A fitted model's guesses for possibly hypothetical materials:

Calculations on MgAg2GeTe3Se (Cm) with ML-r2SCAN+rVV10 (remark: without LO-TO splitting) yield a top optical phonon of 281 cm-1.
Calculations on Ga2MgO4 (Fd-3m) with ML-r2SCANh (remark: without LO-TO splitting) yield a top optical phonon of 708 cm-1.